compound	symmetry	system	method	remark	ionization potential [eV]
Ca₂Fe₃O₈	P1̄	(11̄1)-oriented surface, from the bulk band edges	ML-HSE06 hybrid DFT	-	6.93
Y4MoOS6	Pmn21	(010) surface, from the bulk band edges	ML-r2SCAN meta-GGA	-	4.64
wakefieldite-(Nd) (neodymium vanadate)	-	(112)-oriented surface, from the bulk band edges	ML-HSE06 hybrid DFT	4f levels left out	8.47
La₂WO₆	Pbca	(010)-oriented surface, from the bulk band edges	ML-r2SCAN meta-GGA	-	6.40
Ca₄SiN₄	P2₁/c	(001)-oriented surface, from the bulk band edges	ML-r2SCAN meta-GGA	-	2.05
Ba₃SrP₂O₉	P3̄m1	(0001)-oriented surface, from the bulk band edges	ML-r2SCAN meta-GGA	-	2.75
Ba3AuNb2O9	P-3m1	(0001) surface, from the bulk band edges	ML-r2SCAN meta-GGA	-	3.82
CdIn₄Sb₄S	R3m	(0001)-oriented surface, from the bulk band edges	ML-r2SCAN meta-GGA	-	4.40
NaHg₂O₂	P1̄	(010)-oriented surface, from the bulk band edges	ML-HSE06 hybrid DFT	-	5.66
RbTbS₂	R3̄m	(101̄7)-oriented surface, from the bulk band edges	ML-HSE06 hybrid DFT	4f levels left out	4.90
CaZn₂O₃	R3̄m	(101̄0)-oriented surface, from the bulk band edges	ML-r2SCAN+U	-	5.32
B₈P₄Br₆	P1̄	(101̄)-oriented surface, from the bulk band edges	ML-r2SCAN+rVV10	-	6.17
ordered Sn₀.₂₅Ge₀.₅Si₀.₂₅	P4̄m2	(112)-oriented surface, from the bulk band edges	ML-HSE06 hybrid DFT	-	4.82
Ba2Cu2CoO2S2	I4/mmm	(110) surface, from the bulk band edges	ML-HSE06 hybrid DFT	-	4.50
CsLaS₂	R3̄m	(101̄4)-oriented surface, from the bulk band edges	ML-HSE06 hybrid DFT	-	5.09
BiPaO4	P21/c	(011) surface, from the bulk band edges	ML-r2SCAN meta-GGA	-	6.09
rubidium arsenate	Pnma	(011)-oriented surface, from the bulk band edges	ML-r2SCAN+rVV10	-	4.59
BaLa2MgS5	I4/mcm	(110) surface, from the bulk band edges	ML-r2SCAN meta-GGA	-	4.94
yttrium oxide	P3̄m1	(011̄1)-oriented surface, from the bulk band edges	ML-HSE06 hybrid DFT	-	6.51
barium thiosilicate	P2₁/c	(201̄)-oriented surface, from the bulk band edges	ML-r2SCAN meta-GGA	-	4.85
Zn₆In₂Bi₆S₁₉	P2₁/m	(101)-oriented surface, from the bulk band edges	ML-HSE06 hybrid DFT	-	6.02
sodium stannate trihydrate	P2₁/c	(001)-oriented surface, from the bulk band edges	ML-r2SCAN meta-GGA	-	6.25
Sr₂As₂S₅	P2₁/c	(101̄)-oriented surface, from the bulk band edges	ML-HSE06 hybrid DFT	-	5.23
palladium disulfide	C2/c	(110)-oriented surface, from the bulk band edges	ML-r2SCAN meta-GGA	-	5.52